ML estimates for known or invented materials.

Ge2S2Se in Cc was studied in ML-r²SCAN+rVV10, where its mh* along c equals 1.24 m_e. Within ML-r²SCAN+rVV10, Te13H14O7 in C2/c is found to have a mh* along c of 0.96 m_e. Br14Ce2Tl2Zr in P4/n was studied in ML-r²SCAN+rVV10, where its mh* along c equals 2.96 m_e. Br3FMn2 in C2/m was studied in ML-r²SCAN+U, where its mh* along c equals 3.6 m_e. Within ML-r²SCAN+U, BiO6Ra2W in Immm is found to have a mh* along c of 1.55 m_e. MgO4SiZn in I2_12_12_1 was studied in ML-r2SCAN, where its mh* along c equals 3.9 m_e. GeHgK2O4 in I-4 was studied in ML-r2SCAN, where its mh* along c equals 5.8 m_e. Cr2CuO6 in Ibam was studied in ML-r²SCAN+U, where its mh* along c equals 4.1 m_e. Within ML-r²SCAN+U, Cr2OSe4Si in R3m is found to have a mh* along c of 4.0 m_e. Within ML-r2SCAN, AtAuO6Pt in P312 is found to have a mh* along c of 1.73 m_e. Within ML-r²SCAN+rVV10, C14H16MnCl4O2 in P21/c is found to have a mh* along c of 10.4 m_e. Within ML-r2SCAN, CaH4Na2 in I4/mmm is found to have a mh* along c of 2.69 m_e. Within ML-r2SCAN, BaTa2O6 (barium metatantalate) in P-31m is found to have a mh* along c of 1.78 m_e. Rb3Mg4Be5P7 in I41/a was studied in ML-r²SCAN+rVV10, where its mh* along c equals 2.18 m_e. ClLaO2Sr in Cmcm was studied in ML-r2SCAN, where its mh* along c equals 3.0 m_e. As2Ca4Cu2Te9Zn4 in P6_3/mmc was studied in ML-r2SCAN, where its mh* along c equals 2.64 m_e. YNbIr2Bi2 in Pmn21 was studied in ML-r2SCAN, where its mh* along c equals 0.60 m_e. Bi2Ca2F8Se in Cm was studied in ML-r2SCAN, where its mh* along c equals 2.73 m_e. KIn5S8 in C2/m was studied in ML-r²SCAN+rVV10, where its mh* along c equals 2.35 m_e. Co2NiO8P2 in I4_1/acd was studied in ML-r²SCAN+U, where its mh* along c equals 10.5 m_e. Within ML-r2SCAN, Ba6Ga10O40Ra9Sn5 in P2_1/m is found to have a mh* along c of 5.1 m_e. Within ML-r2SCAN, Pb3Ca3V2TeO14 in P321 is found to have a mh* along c of 2.59 m_e. In4MgP4Te in C2/m was studied in ML-r²SCAN+rVV10, where its mh* along c equals 1.64 m_e. Within ML-r²SCAN+rVV10, Ba2PI in C2/m is found to have a mh* along c of 8.2 m_e. C20H12Ag2O4 in C2/c was studied in ML-r2SCAN, where its mh* along c equals 2.25 m_e. Within ML-r²SCAN+U+rVV10, PdCoBr4 in I-4 is found to have a mh* along c of 3.3 m_e. Within ML-r2SCAN, GeK2MgO4 in Pca2_1 is found to have a mh* along c of 9.6 m_e. Within ML-r²SCAN+rVV10, As2CaF16Xe2 in Pbam is found to have a mh* along c of 14.1 m_e. C11H10ClNO2 in P2_1 was studied in ML-r²SCAN+rVV10, where its mh* along c equals 6.3 m_e. Within ML-r2SCAN, FSSr in Cmce is found to have a mh* along c of 0.87 m_e. Within ML-r2SCAN, KLi3SiS4 in P-1 is found to have a mh* along c of 2.10 m_e. AsIn2O6Sc in R3 was studied in ML-r²SCAN+U, where its mh* along c equals 3.3 m_e.